Machine-learning estimates, not calculations

With ML-HSE06, we obtain for a complex of Co at a C site and a Li_i interstitial in diamond (C) a binding energy of the pair in charge state 0 of 2.94 eV.